ML-PBEsol, from the Fermi surface gives Gd5AlVO3 (Pmmm) a directionally averaged Drude plasma energy of 2.2 eV.

ML-DFT-r2SCAN predicts that Ag6SnZn (Amm2) has a predicted bandgap of 0.0 eV.